Formula, Symmetry, Theory, Result
Sc4ZrRh5, P4/mmm, ML-DFT (r2SCAN), reflectance at 650 nm 55.6 %
ZnV2O6 (zinc metavanadate), P-1, ML-DFT (r2SCAN), total IR intensity 11036 km/mol
RbCs3Cd2Sn2, Pm, ML-r2SCAN shifted to the HSE06 gap, photovoltaic efficiency limit of a 0.5 μm film from direct optical transitions 16.9 %
Y3PdAl3Sn2, P-62m, ML-DFT (r2SCAN), elastic stiffness C33 162 GPa